ordered K₁.₅Li₀.₅CrO₄ possesses an ML-estimated elastic constant C44 of 12.1 GPa.
Ce6 O18 Pt1 Si2 possesses an ML-estimated elastic constant C44 of 44.9 GPa.
Ir12 La21 Nb7 Ni8 possesses an ML-estimated elastic constant C44 of 34.9 GPa.
N4 Ti3 possesses an ML-estimated elastic constant C44 of 157 GPa.
Rb₀.₇Eu₀.₃Si possesses an ML-estimated elastic constant C44 of 23.4 GPa.
Cu₀.₉₂Au₀.₀₈ possesses an ML-estimated elastic constant C44 of 70 GPa.